Crystal, Space group, System, Theory, Remark, Ionization potential [eV]
PrAgTe₂, Fd-3m, "(100) slab, from the bulk band edges", ML-r²SCAN+rVV10, 4f levels left out, 4.95